Properties predicted by machine learning for materials that may not exist (not calculations).

| crystal | functional | remark | n-type barrier height [eV] |
|---|---|---|---|
| Fddd TiGe2(111) on I-42d ZnCN2(110) | ML-r2SCAN+rVV10 with HSE06 band edges | this method failed a lab check | 2.78 |
| trititanium aluminide (10-10)/InGaP2(100) [zincblende (110)] | ML-r2SCAN+rVV10 with HSE06 band edges | this method failed a lab check | 0.81 |
| tantalum(100)/lanthanum ferrite (110) | ML-r2SCAN+rVV10 with HSE06 band edges | this method failed a lab check | 1.15 |
| hexagonal cobalt(0001)/lithium niobite (0001) | ML-r2SCAN+rVV10 with HSE06 band edges | this method failed a lab check | 2.24 |